Machine-learning estimates, not calculations

compound & symmetry & case & functional & result \\
\hline
theta-Al$_{2}$O$_{3}$ & - & tin–sulfur complex (Sn$_{\mathrm{Al}}$–S$_{\mathrm{O}}$) & ML-HSE06 & binding energy (positive if they attract) (Fermi level at mid-gap) 0.34 eV \\
monoclinic HfO$_{2}$ & - & V$_{\mathrm{O}}$-mediated As$_{\mathrm{O}}$ diffusion, +1 charge state & ML-estimated r2SCAN & migration barrier 2.76 eV \\
SiC & F-43m & N migration by the vacancy mechanism, 3C, on Si's site, paired with a vacancy of Si, charge +1 & ML-estimated r2SCAN & migration barrier 6.33 eV \\